Ba4PtP (barium platinum phosphide) (P2/m), diffusion of interstitial Ba, path: the easiest
functional: ML-r2SCAN on a learned potential's paths
migration barrier: 0.46 eV

ScMn3Al4Co4Pb6 (Cm)
functional: ML-DFT (r2SCAN)
predicted band gap: 0.00 eV

single-layer GaS contacted by Ir (100)
functional: ML-r2SCAN+rVV10
unrelaxed work of separation: 1.44 J/m²

Fm-3m Pd(110) on Im-3m Mo(110), fit 3
functional: ML-r2SCAN+rVV10
remark: this method failed a lab check
work of separation: 4.78 J/m²

LuNbO4 (I41/a), (112) surface
functional: ML-DFT (r2SCAN)
surface energy: 1.18 J/m2

ordered Rb0.5K1.5CuP (Pm)
functional: ML-r2SCAN+rVV10
remark: without LO-TO splitting
highest zone-center phonon: 353 cm-1

Sr3BO3P (P63/mmc), substitutional Tb impurity at the Sr site (Tb_Sr), in the growth limit that most favours this defect
functional: ML-r2SCAN with HSE06 band edges
remark: further charges may be stable
formation energy with Fermi level in mid gap: 0.42 eV

Bi8Ga17VMg3P12 (C2), substitutional O impurity at the P site (O_P)
functional: ML-DD-RSH-CAM
remark: further charges may be stable
transition level above valence band (+1/0): 0.41 eV